Sr2CoAg2(SO)2 sample notes — ML-estimated E_g should be 2.2 eV.
Chapter 3 focuses on Y2Ag2GeTe2Se4, with an ML-estimated band gap of 1.49 electron volts.